Neural-network predictions for materials that may not exist (not first-principles results).

We ran ML-HSE on trigonal NaHoSnBr6 (space group P312) (remark: 4f levels left out) and found that its estimated band gap with spin-orbit coupling is 3.81 eV.